Output of a DFT surrogate for real and hypothetical materials (not calculations)

With ML-HSE06 hybrid DFT, we obtain for amorphous Al-Ti-Si-Y-O (cation ratio Al:Ti:Si:Y = 44:22:20:14) (remark: a learned potential made the glass) an estimated E$_{g}$ including tail states of 4.59 eV.